Properties predicted by machine learning for real and hypothetical materials

* Si0.5625Ge0.3125Sn0.125/Si1−xSnx (x = 0.0625) heterostructure, pseudomorphic on Ge(110): ML-HSE06+SOC (remark: this method failed a lab check) hole barrier from Si0.5625Ge0.3125Sn0.125 into Si0.9375Sn0.0625 0.22 eV
* La2 Mn2 Mo2 N5 Zn1 (001) [Pmmn]: ML-r2SCAN electron work function 2.90 eV